Surrogate-model predictions

| Compound | Case | Theory | Remark | Result |
|---|---|---|---|---|
| rock-salt MgO | Sn on Mg's site next to Te on O's site | ML-HSE06 | shallow levels aren't counted | E(0/-1) − E_VBM 6.31 eV |
| silicon | first-neighbour pair formed by the N-on-Si substitution and interstitial Co | estimated HSE06 | - | fixed-charge binding energy for N_Si(-1) + Co_i(+1) → N_Si–Co_i(0) 1.57 eV |
| zinc-blende InP | F_P-O_P pair | estimated HSE06 | shallow levels aren't counted | transition level above valence band (+2/+1) 0.58 eV |
| β-Si3N4 | substitutional Lu on the Si site with a single Si atom replacing N as its nearest neighbour | ML-HSE06 | shallow levels aren't counted | +2/+1 charge-state transition energy above the VBM 1.72 eV |